ML-r2SCAN+rVV10 with HSE06 band edges predicts that In2Ge2O7(010) (C2/m) covered by SiO2(10-10) (P3_221) has a valence offset (film less substrate) of -0.02 eV.

ML-r2SCAN+rVV10 with HSE06 band edges gives F-43m ZnS(100) on Cm InGa3N4(010) [wurtzite (11-20)] a valence offset (film less substrate) of -0.61 eV.

ML-r2SCAN+rVV10 with HSE06 band edges predicts that ScAlN2(010) (Pmc2_1) [wurtzite (10-10)] covered by ScF3(110) (Pm-3m) has a valence offset (film less substrate) of -4.57 eV.

ML-r2SCAN+rVV10 with HSE06 band edges gives BP(110) (F-43m) covered by KHoS2(10-14) (R-3m) (remark: 4f levels left out) a valence offset (film less substrate) of -0.78 eV.

ML-r2SCAN+rVV10 with HSE06 band edges predicts that LaOF(101) (P4/nmm) covered by HfS2(0001) (P-3m1) has a valence offset (film less substrate) of -0.05 eV.

ML-r2SCAN+rVV10 with HSE06 band edges predicts that InP(111)B (F-43m) covered by Ga2Te5(100) (I4/m) has a valence offset (film less substrate) of -0.16 eV.

ML-r2SCAN+rVV10 with HSE06 band edges gives C2/m In2Si2O7(010) on P63/mmc K3Bi(0001) a valence offset (film less substrate) of -3.47 eV.

ML-r2SCAN+rVV10 with HSE06 band edges gives Fm-3m BaTe(100) on F-43m ZnSe(100) a valence offset (film less substrate) of 0.10 eV.

ML-r2SCAN+rVV10 with HSE06 band edges gives Pbca HfO2(010) on Pa-3 RuTe2(110) a valence offset (film less substrate) of -2.96 eV.

ML-r2SCAN+rVV10 with HSE06 band edges predicts that BaTiO3(210) (P4mm) covered by Bi2Se3(0001) (R-3m) has a valence offset (film less substrate) of 0.74 eV.

ML-r2SCAN+rVV10 with HSE06 band edges gives SrMoO4(001) (I4_1/a) covered by NaInSe2(10-14) (R-3m) a valence offset (film less substrate) of 2.81 eV.

ML-r2SCAN+rVV10 with HSE06 band edges gives Na3As(0001) (P6_3/mmc) covered by Ba3W2O9(01-12) (R-3c) a valence offset (film less substrate) of -3.89 eV.